Neural-network predictions for possibly hypothetical materials

When the (010) surface of La2Rh5B4 (Fmmm) is calculated with ML-DFT (r2SCAN), the γ_surf is 1.66 J/m^2.

We ran ML-hybrid DFT (HSE06) on C6H7IO3 (#11) and found that its predicted band gap is 4.14 eV.

When the β-AlIn0.25Ga0.75O3/β-AlGaO3 heterojunction on a (−201) β-In0.25Ga1.75O3 substrate is calculated with an ML model of a dielectric-dependent hybrid+SOC (remark: this method failed a lab check), the valence band offset Ev(first layer) − Ev(second layer) is 0.08 eV.

When Ag3VO4 (C2/c) is calculated with ML-DFT (r2SCAN) (remark: without LO-TO splitting), the highest phonon wavenumber at q = 0 (without LO–TO splitting) is 822 cm^-1.

When a-(SiO2)0.51(TiO2)0.49 is calculated with ML-r2SCAN with HSE06's shift (remark: a learned potential made the glass; this method failed a lab check), the predicted optical band gap (Tauc) is 4.53 eV.

When the (101) facet of Ga4Sb3As (#121) is calculated with ML-r2SCAN+rVV10, the γ_surf is 0.85 J/m^2.

We ran ML-DFT (r2SCAN) on H-terminated diamond (111) with a Ni5Ga3 overlayer and found that its interface energy E_int is 0.42 J/m^2.

When the (001) surface of Ca4Sb2O9 (P21/c) is calculated with ML-DFT (r2SCAN), the γ_surf is 1.25 J/m^2.

When NaCd5CuSnTe5Se2 (#7) is calculated with ML-r2SCAN+rVV10, the me* is 0.188 m₀.

We ran ML-DFT (r2SCAN) on intermetallic Hf2ZrMo (#148) and found that its shear modulus G is 37.4 GPa.

When intermetallic ScNiCuIn (#216) is calculated with ML-DFT (r2SCAN), the predicted band gap is 0.00 eV.

We ran ML-r2SCAN+rVV10 on Y3Sb2Te (#71) and found that its intraband plasma frequency is 3.88 eV.

When WFe38O39 (Pmmm) is calculated with ML-DFT (r2SCAN), the shear modulus G is 63 GPa.

We ran ML-r2SCAN+rVV10 on ML titanium trisulfide/gold (100) and found that its unrelaxed work of separation W_sep is 0.71 J/m^2.

We ran ML-r2SCAN+rVV10 on LiAlHO (P3) and found that its bulk modulus is 48.9 GPa.

When Cu3Au (111) bonded to zirconium nitride (001) is calculated with ML-r2SCAN+rVV10 (remark: this method failed a lab check), the ideal work of separation is 2.39 J/m^2.